Values estimated by a neural network for known or invented materials:

We ran ML-r2SCAN meta-GGA on AuErO2 in R-3m and found that its electronic part of the relative permittivity at the r²SCAN level is 5.30. When LaBi(AsO4)2 in Cmm2 is calculated with ML-r2SCAN meta-GGA, the optical dielectric constant is 4.01. We ran ML-r2SCAN meta-GGA on Ra2BeZn2SnF12 in C2/c and found that its electronic part of the relative permittivity at the r²SCAN level is 2.59. We ran ML-r2SCAN and r2SCAN+rVV10 on AsPWO8 in C2/c and found that its optical dielectric constant is 3.59. When beryllium arsenide in P4_2/nmc is calculated with ML-r2SCAN meta-GGA, the optical dielectric constant is 10.4. When SrCo2F6 in Cm is calculated with ML-r2SCAN meta-GGA, the electronic part of the relative permittivity at the r²SCAN level is 2.44. When Ag8GeS6 in Pna2_1 is calculated with ML-HSE06, on the structure from r2SCAN+rVV10, the HSE06 electronic dielectric constant is 7.28. When MgHg2Te2S in Cmc21 is calculated with ML-r2SCAN meta-GGA, the electronic part of the relative permittivity at the r²SCAN level is 8.3.